{"compound": "Fe5SiB2", "space_group": "I4/mcm, no. 140", "method": "ML-DFT-r2SCAN", "mean linear thermal expansion at 300 K [ppm/K]": 9.0}
{"compound": "LiMg2RuH7", "space_group": "P63/mmc, no. 194", "method": "ML-r2SCAN, quasi-harmonic to first order", "mean linear thermal expansion at 300 K by r2SCAN [10⁻⁶/K]": 21.5}
{"compound": "Sc3Ag8SnRu2", "space_group": "P1, no. 1", "method": "ML-r2SCAN, quasi-harmonic to first order", "mean linear thermal expansion at 300 K by r2SCAN [10⁻⁶/K]": 14.8}
{"compound": "BaBiO(BO3)", "space_group": "Pna21, no. 33", "method": "ML-DFT-r2SCAN", "mean linear thermal expansion at 300 K [ppm/K]": 14.4}
{"compound": "Sc2PtC2", "space_group": "I4/mmm, no. 139", "method": "ML-r2SCAN, quasi-harmonic to first order", "mean linear thermal expansion at 300 K by r2SCAN [10⁻⁶/K]": 7.6}
{"compound": "ScIr2Al2", "space_group": "P4/mbm", "method": "ML-r2SCAN, quasi-harmonic to first order", "mean linear thermal expansion at 300 K by r2SCAN [10⁻⁶/K]": 8.5}
{"compound": "BaAg2Si2", "space_group": "I4/mmm", "method": "ML-DFT-r2SCAN", "mean linear thermal expansion at 300 K [ppm/K]": 16.9}
{"compound": "Hf2Co21Zn6", "space_group": "Fm-3m, no. 225", "method": "ML-DFT-r2SCAN", "mean linear thermal expansion at 300 K [ppm/K]": 12.9}
{"compound": "Ni15PtAs4", "space_group": "P4/mmm, no. 123", "method": "ML-r2SCAN, quasi-harmonic to first order", "mean linear thermal expansion at 300 K by r2SCAN [10⁻⁶/K]": 12.5}
{"compound": "Lu2ICl5", "space_group": "F222", "method": "ML-r2SCAN, quasi-harmonic to first order", "mean linear thermal expansion at 300 K by r2SCAN [10⁻⁶/K]": 21.1}
{"compound": "Ti2Ir5Be2Al", "space_group": "P4/mbm", "method": "ML-r2SCAN, quasi-harmonic to first order", "mean linear thermal expansion at 300 K by r2SCAN [10⁻⁶/K]": 7.0}
{"compound": "ScAl7N8", "space_group": "Cm", "method": "ML-DFT-r2SCAN", "mean linear thermal expansion at 300 K [ppm/K]": 3.1}
{"compound": "PdNb4S8", "space_group": "P63/mmc, no. 194", "method": "ML-DFT-r2SCAN", "mean linear thermal expansion at 300 K [ppm/K]": 11.1}
{"compound": "TiVO3", "space_group": "R-3, no. 148", "method": "ML-DFT-r2SCAN", "mean linear thermal expansion at 300 K [ppm/K]": 6.5}
{"compound": "Bi2Ti3", "space_group": "R3c, no. 161", "method": "ML-r2SCAN+rVV10, quasi-harmonic to first order", "mean linear thermal expansion at 300 K by r2SCAN [10⁻⁶/K]": 11.4}
{"compound": "BaRhIn", "space_group": "Pnma, no. 62", "method": "ML-DFT-r2SCAN", "mean linear thermal expansion at 300 K [ppm/K]": 15.5}